Surrogate-model predictions

| compound | method | remark | work of separation [J m⁻²] |
|---|---|---|---|
| I4_1md TaP(101)/R-3m RbErO2(0001) interface | estimated r2SCAN+rVV10 | this method failed a lab check: work of separation | 0.61 |